Estimated by a model fitted to DFT

With surrogate HSE06, we obtain for Cu on Si's site next to interstitial C in 3C-SiC a fixed-charge binding energy (q = +1) of 3.18 eV. With ML-predicted HSE06, we obtain for boron on the indium site paired with a Ca_In substitution in bixbyite In2O3 a charge-conserving binding energy for B_In(+1) + Ca_In(0) → B_In–Ca_In(+1) of 0.86 eV. With ML-estimated HSE06, we obtain for Ca on La's site next to Cl on O's site in A-La2O3 a binding energy (positive if they attract) (Ca_La(0) + Cl_O(+3) → Ca_La–Cl_O(+3)) of 0.77 eV. With ML-HSE06, we obtain for Cd on the Si sublattice next to one Ag atom in place of a host Si atom in β-Si3N4 a binding energy when E_F lies at mid-gap of -1.29 eV.